Properties predicted by machine learning for possibly hypothetical materials.

We ran ML-r2SCAN+U shifted to the HSE06 gap on monoclinic Mn2MgTa6O18 (space group #12) and found that its onset of direct absorption at 1 per μm is 3.90 eV.